Learned estimates of DFT results

CdYO(BO3) in Pmma / ML-r²SCAN / formation enthalpy -2.73 eV per atom
Y3Zr3Ga15Cu8Ag2 in Cmmm / ML-r²SCAN / formation enthalpy -0.43 eV per atom
Ba2Sr3Sc5C2N4 in P2_1/c / ML-r²SCAN / formation enthalpy -0.96 eV per atom
PtCa in R-3m / ML-PBEsol / formation enthalpy -0.77 eV per atom
La5Y2Sc4ZnIr4 in Pbam / ML-r²SCAN / formation enthalpy -0.61 eV per atom
Zr4GaAlC2 in P-6m2 / ML-PBEsol / formation enthalpy -0.75 eV per atom
TaNb3Zn8 in P3m1 / ML-r²SCAN / formation enthalpy -0.20 eV per atom
NiVBrO5 in Pmn2_1 / ML-r²SCAN+U+rVV10 / formation enthalpy -1.24 eV per atom
Y2Pt4Bi3Sb in P-4m2 / ML-r²SCAN+rVV10 / formation enthalpy -0.66 eV per atom
Y2AuSn in P2_1/m / ML-r²SCAN / formation enthalpy -0.91 eV per atom
BaMgNiF7 in P2_1/c / ML-r²SCAN+U / formation enthalpy -3.20 eV per atom
LaPtGa in Pnma / ML-PBEsol / formation enthalpy -1.03 eV per atom